Machine-learning estimates (not simulated directly).

| crystal | symmetry | case | method | remark | result |
|---|---|---|---|---|---|
| film of ScGe(010) on Cs2GeF6(111) | - | - | ML-r²SCAN+rVV10 | this method failed a lab check | interfacial work of separation 0.47 J m⁻² |
| SrErIr2 intermetallic | P4/mmm | (114) slab | ML-DFT-r2SCAN | - | E_surf 1.19 J m⁻² |